Output of a DFT surrogate (not calculations).

Crystal, Functional, Remark, Result
Ba0.5Pb0.5Hf0.5Sn0.5O3/BiLuO3 grown on KTaO3(001), an ML model of a dielectric-dependent hybrid+SOC, this method failed a lab check, conduction band lineup (BiLuO3 measured from Ba0.5Pb0.5Hf0.5Sn0.5O3) 0.26 eV
β-(In0.125Ga0.875)2O3/β-Al0.25In0.5Ga1.25O3 grown on β-Ga2O3(001), an ML model of a dielectric-dependent hybrid+SOC, this method failed a lab check, conduction band lineup (β-Al0.25In0.5Ga1.25O3 measured from β-In0.25Ga1.75O3) -0.04 eV
β-(Al0.75In0.25)2O3/β-Al0.75In0.25GaO3 grown on β-In0.25Ga1.75O3(010), an ML model of a dielectric-dependent hybrid+SOC, this method failed a lab check, conduction band lineup (β-Al0.75In0.25GaO3 measured from β-Al1.5In0.5O3) -0.31 eV
AgNbO3/Ba0.5Ca0.5TiO3 grown on KTaO3(001), an ML model of a dielectric-dependent hybrid+SOC, this method failed a lab check, conduction band lineup (Ba0.5Ca0.5TiO3 measured from AgNbO3) 0.52 eV
PbZr0.75Sn0.25O3/CaSnO3 grown on LSAT(001), an ML model of a dielectric-dependent hybrid+SOC, this method failed a lab check, conduction band lineup (CaSnO3 measured from PbZr0.75Sn0.25O3) 0.62 eV
SrZrO3/NaSbO3 grown on CaZrO3(001), an ML model of a dielectric-dependent hybrid+SOC, this method failed a lab check, conduction band lineup (NaSbO3 measured from SrZrO3) -3.18 eV
AgNbO3/CaHf0.5Ti0.5O3 grown on Ca0.5Pb0.5HfO3(001), an ML model of a dielectric-dependent hybrid+SOC, this method failed a lab check, conduction band lineup (CaHf0.5Ti0.5O3 measured from AgNbO3) 1.47 eV
NaTa0.25Sb0.75O3/PbHf0.5Ti0.5O3 grown on Ba0.5Sr0.5TiO3(001), an ML model of a dielectric-dependent hybrid+SOC, this method failed a lab check, conduction band lineup (PbHf0.5Ti0.5O3 measured from NaTa0.25Sb0.75O3) 0.84 eV